A fitted model's guesses for real and hypothetical materials.

Calculations on amorphous Ge$_{22}$Se$_{78}$ with ML-r²SCAN+rVV10 (remark: a learned potential made the glass) yield a tensile modulus of 13 GPa.

With an ML model of the study of adsorption in HSE06+D4 (starting from r²SCAN+rVV10's structures), we obtain for Na$_{2}$TaNbO$_{6}$(11$\bar{2}$6) surface in R3, no. 146 a CO adsorption energy (HSE06+D4) of -0.7 eV.

Calculations on Sc2Ge in P4/nmm with ML-DFT (r2SCAN) yield a predicted band gap of 0.0 eV.

Calculations on Na$_{2}$AgTcF$_{8}$ in Cmmm, no. 65 with ML-hybrid DFT (HSE06) yield an electronic contribution to the dielectric constant of 2.4.